Surrogate-model predictions

ML-HSE06 predicts that a complex of lithium at a beryllium site and a V_O vacancy in wurtzite BeO (remark: shallow levels aren't counted) has a ε(+1/0) − E_V of 4.79 eV.

estimated HSE06 predicts that Ca on Hf's site next to Cd on Hf's site in monoclinic HfO2 (remark: shallow levels aren't counted) has a location of ε(0/-1) above the valence band edge of 0.93 eV.

ML-estimated HSE06 predicts that Al on Ga's site next to a vacancy of Ga in zinc-blende GaAs (remark: shallow levels aren't counted) has a ε(-1/-2) − E_V of 0.45 eV.

ML-HSE06 gives a complex of a Cd_Sr substitution and a Fe atom occupying a Ti site in tetragonal SrTiO3 (I4/mcm) (remark: shallow levels aren't counted) a transition level for +1/-1 relative to the VBM of 0.89 eV.

ML-estimated HSE06 gives one As atom in place of a host Al atom adjacent to a single Ag atom replacing Al in zinc-blende AlAs (remark: shallow levels aren't counted) an energy of the +2/+1 transition above the valence band top of 0 eV.

ML-HSE06 gives a complex of Be at a B site and Cu replacing a B atom in c-BAs (remark: shallow levels aren't counted) a ε(-2/-3) referenced to the valence band edge of 1.72 eV.

ML-predicted HSE06 predicts that Ca on La's site next to Sn on Al's site in rhombohedral LaAlO3 (R-3c) (remark: shallow levels aren't counted) has a E(+1/0) − E_VBM of 0.12 eV.

surrogate HSE06 predicts that a nearest-neighbor pair of N substituting for O and Cu replacing an Al atom in θ-Al2O3 (remark: shallow levels aren't counted) has a location of ε(-2/-3) above the valence band edge of 4.82 eV.

ML-predicted HSE06 predicts that a complex of Cl replacing an O atom and Mg at a Sn site in rutile SnO2 (remark: shallow levels aren't counted) has a ε(+1/0) referenced to the valence band edge of 0.7 eV.

ML-HSE06 predicts that Be occupying one In site adjacent to a single Be atom replacing In in c-In2O3 (remark: shallow levels aren't counted) has a ε(+2/+1) referenced to the valence band edge of 0.74 eV.

surrogate HSE06 gives sodium at a gallium site beside substitutional carbon on the nitrogen sublattice in wurtzite GaN (P63mc) (remark: shallow levels aren't counted) a ε(-2/-3) above the valence band maximum of 3.15 eV.

ML-estimated HSE06 gives a vacancy on the Mo sublattice in the first coordination shell of a single N interstitial in bulk 2H-MoS2 (remark: shallow levels aren't counted) a E(-1/-2) − E_VBM of 1.07 eV.

ML-predicted HSE06 gives Ta on the Y sublattice and a single H interstitial on neighbouring sites in cubic Y2O3 (Ia-3) (remark: shallow levels aren't counted) a +1/0 level, VBM-referenced of 4.81 eV.

ML-estimated HSE06 gives a nearest-neighbor pair of N on the O site and Ge substituting for La in hexagonal La2O3 (remark: shallow levels aren't counted) a (+5/+4) level measured from the valence band maximum of 1.52 eV.

estimated HSE06 predicts that a complex of a Sn atom occupying a Si site and a vacant Si site in β-Si3N4 (remark: shallow levels aren't counted) has an energy of the -2/-3 transition above the valence band top of 3.24 eV.

ML-predicted HSE06 predicts that Be on the Zr site next to a Se atom occupying an O site in ZrSiO4 (I41/amd) (remark: shallow levels aren't counted) has a ε(+2/+1) above the valence band maximum of 1.33 eV.